BaZn2(BO3)2 in P212121 | ML-DFT-HSE06 | optical permittivity ε_opt 2.9
SrIn2As2O7 in R32, no. 155 | ML-DFT-HSE06 | optical permittivity ε_opt 3.0
FrLuW2O8 in P2/c | ML-DFT-r2SCAN | optical permittivity ε_opt 3.8
Zn2FeTl3O8 in R-3m, no. 166 | ML-r2SCAN+U and HSE06 | optical permittivity ε_opt 5.0